Neural-network predictions (not first-principles results)

According to ML-r2SCAN, melt-quenched amorphous In2O3-MgO-SiO2 (molar ratio 37:45.2:17.8) (remark: a learned potential made the glass) has a static dielectric constant ε_0 of 12.7. According to ML-r2SCAN, melt-quenched amorphous Si0.75Al0.18Sr0.07O0.83N0.68 (remark: a learned potential made the glass) has a static dielectric constant ε_0 of 7.45.